Compound & Symmetry & System & Theory & Remark & Result \\
\hline
cubic TaRuSb & F-43m, No. 216 & chromium atom occupying an antimony lattice site, in the growth regime where the defect forms most readily & ML-r²SCAN with HSE06 band edges & further charges may be stable & formation energy with Fermi level at valence band top (charge +1) 2.3 eV \\
orthorhombic IrGe2 & Cmce, No. 64 & - & ML-r2SCAN & - & interband ε2 (1 eV) 26 \\